Surrogate-model predictions

crystal & case & theory & remark & result \\
\hline
θ-Al2O3 & complex of fluorine in place of one oxygen atom and yttrium on the aluminum site & ML-predicted HSE06 & shallow levels aren't counted & transition level for +1/-1 relative to the VBM 5.66 eV \\
diamond cubic Si & Ru replacing a Si atom next to an extra, interstitial Mn atom & surrogate HSE06 & shallow levels aren't counted & 0/-1 level relative to the VBM 1.11 eV \\